formula	symmetry	case	method	deepest defect energy level (above the VBM or below the CBM, whichever is closer) [eV]
ordered Mg0.5Zn0.5Te	P-4m2	Mn_Mg	ML-r2SCAN+rVV10, against HSE06's band edges	0.5
palladium disulfide	P2_1/c	Ni_i	ML-r2SCAN+rVV10, against HSE06's band edges	0.45